Estimates for ideal, clean interfaces

crystal; functional; remark; separation work [J/m2]
Hf2Si(211)/Rh(100) stack; ML-predicted r2SCAN+rVV10; -; 5.83
Sn(110)/LaSeF(10-14) stack; ML-predicted r2SCAN+rVV10; this method failed a lab check: work of separation; 0.74